formula, theory, remark, electron Schottky barrier [eV]
BeAu in contact with 3C-SiC(110), ML-r²SCAN with HSE06 band edges, this method failed a lab check, 0.7
YNi in contact with GaN(0001̄), ML-r²SCAN with HSE06 band edges, this method failed a lab check, 0.5
Ta2Co on 3C-SiC(110), ML-r²SCAN with HSE06 band edges, this method failed a lab check, 0.5
"W₅Si₃ in contact with Si(111), with In segregated at the interface", ML-r²SCAN with HSE06 band edges, this method failed a lab check, 0.5
PdSn in contact with BP(001), ML-r²SCAN with HSE06 band edges, this method failed a lab check, 1.3
ZrC in contact with GaN(0001), ML-r²SCAN with HSE06 band edges, this method failed a lab check, 1.1
Cu on AlGaN2(000-1), ML-r²SCAN with HSE06 band edges, this method failed a lab check, 2.8
Sr₅Si₃ in contact with CdZnTe₂(001), ML-r²SCAN with HSE06 band edges, this method failed a lab check, 0.2
Ni in contact with β-Ga₂O₃(100), ML-r²SCAN with HSE06 band edges, this method failed a lab check, 0.5
"RhBi in contact with Si(111), with Ge segregated at the interface", ML-r²SCAN with HSE06 band edges, this method failed a lab check, 0.6
YCu₂ in contact with Si(110), ML-r²SCAN with HSE06 band edges, this method failed a lab check, 0.4
TiRh₃ in contact with AlN(0001̄), ML-r²SCAN with HSE06 band edges, this method failed a lab check, 2.4
PdH in contact with GaN(101̄0), ML-r²SCAN with HSE06 band edges, this method failed a lab check, 1.1
Ti₃SiC₂ in contact with 3C-SiC(100), ML-r²SCAN with HSE06 band edges, this method failed a lab check, 0.2
TaS2 on InAs(001), ML-r²SCAN with HSE06 band edges, this method failed a lab check, -0.4
YIr₂ in contact with 6H-SiC(0001), ML-r²SCAN with HSE06 band edges, this method failed a lab check, 1.2
TaGe2 on 4H-SiC(000-1), ML-r²SCAN with HSE06 band edges, this method failed a lab check, 1.8
Mo in contact with O-terminated diamond(110), ML-r²SCAN with HSE06 band edges, this method failed a lab check, 3.3
ZrCr₂ in contact with AlSb(110), ML-r²SCAN with HSE06 band edges, this method failed a lab check, 0.8
VCoSi in contact with AlAs(110), ML-r²SCAN with HSE06 band edges, this method failed a lab check, 0.8
V₃Pd in contact with CdS(0001̄), ML-r²SCAN with HSE06 band edges, this method failed a lab check, 0.4
PdCu in contact with AlGaAs₂(001), ML-r²SCAN with HSE06 band edges, this method failed a lab check, 1.0
TiOs in contact with CdSe(101̄0), ML-r²SCAN with HSE06 band edges, this method failed a lab check, -0.2
Sc₃Si₅ in contact with 3C-SiC(110), ML-r²SCAN with HSE06 band edges, this method failed a lab check, 0.5
ErGa₂ in contact with c-BN(001), ML-r²SCAN with HSE06 band edges, this method failed a lab check; 4f levels left out, 3.1
ZrPd3 on CdTe(110), ML-r²SCAN with HSE06 band edges, this method failed a lab check, 0.1
TaNi₂Ga in contact with c-BN(001), ML-r²SCAN with HSE06 band edges, this method failed a lab check, 3.1
LaGa₂ in contact with diamond(100), ML-r²SCAN with HSE06 band edges, this method failed a lab check, 4.2
PdSb2 on H-terminated diamond(001), ML-r²SCAN with HSE06 band edges, this method failed a lab check, 4.9
ZrNi₂Si₂ in contact with Ge(100), ML-r²SCAN with HSE06 band edges, this method failed a lab check, 0.6
WN in contact with AlN(0001), ML-r²SCAN with HSE06 band edges, this method failed a lab check, 2.4
Zr₂Si in contact with AlGaN₂(0001̄), ML-r²SCAN with HSE06 band edges, this method failed a lab check, 1.6